Formula	Functional	Remark	eWF [eV]
AlLu/a-HfO2	ML-r²SCAN	a learned potential made the glass; this method failed a lab check	3.35
crystalline MoTiC2/a-ZrO2, with 7 O/nm² at the interface	ML-r²SCAN	a learned potential made the glass; this method failed a lab check	4.15
Ru3Sr on amorphous HfO2	ML-r²SCAN	a learned potential made the glass; this method failed a lab check	3.33
largely disordered Hf3Ba on amorphous SiO2	ML-r²SCAN	a learned potential made the glass; this method failed a lab check	2.85
Al3Pb/a-Al2O3, with 4.5 O/nm² at the interface	ML-r²SCAN	a learned potential made the glass; this method failed a lab check	3.65
crystalline Cr3Be/a-SiO2	ML-r²SCAN	a learned potential made the glass; this method failed a lab check	4.13
largely disordered Zn3Ir/a-ZrO2, with 4.5 O/nm² at the interface	ML-r²SCAN	a learned potential made the glass; this method failed a lab check	4.59
Ga3Pt/a-SiO2	ML-r²SCAN	a learned potential made the glass; this method failed a lab check	4.16
BaTi/a-HfO2	ML-r²SCAN	a learned potential made the glass; this method failed a lab check	3.27
largely disordered WMo/a-Al2O3, with 7 O/nm² at the interface	ML-r²SCAN	a learned potential made the glass; this method failed a lab check	4.83
Ga3Mo on amorphous Al2O3	ML-r²SCAN	a learned potential made the glass; this method failed a lab check	3.99
crystalline Ru3Ta/a-HfO2	ML-r²SCAN	a learned potential made the glass; this method failed a lab check	4.24
IrCd/a-ZrO2	ML-r²SCAN	a learned potential made the glass; this method failed a lab check	3.97
CdNb on amorphous ZrO2 with 2 O/nm² between them	ML-r²SCAN	a learned potential made the glass; this method failed a lab check	3.97
crystalline Zr3Pt/a-ZrO2, with 4.5 O/nm² at the interface	ML-r²SCAN	a learned potential made the glass; this method failed a lab check	3.56
Ti3Ba/a-Al2O3	ML-r²SCAN	a learned potential made the glass; this method failed a lab check	3.22
V3Fe on amorphous Al2O3	ML-r²SCAN	a learned potential made the glass; this method failed a lab check	3.91
GaSi3 on amorphous ZrO2 with 7 O/nm² between them	ML-r²SCAN	a learned potential made the glass; this method failed a lab check	3.93
crystalline BeN/a-ZrO2, with 2 O/nm² at the interface	ML-r²SCAN	a learned potential made the glass; this method failed a lab check	3.95
crystalline NbWC2/a-Al2O3	ML-r²SCAN	a learned potential made the glass; this method failed a lab check	4.07
Sr3Nb/a-ZrO2, with 2 O/nm² at the interface	ML-r²SCAN	a learned potential made the glass; this method failed a lab check	3.49
largely disordered Sr3Ag/a-ZrO2	ML-r²SCAN	a learned potential made the glass; this method failed a lab check	3.49
crystalline PtZn on amorphous HfO2 with 2 O/nm² between them	ML-r²SCAN	a learned potential made the glass; this method failed a lab check	5.10
VCu on amorphous ZrO2	ML-r²SCAN	a learned potential made the glass; this method failed a lab check	4.01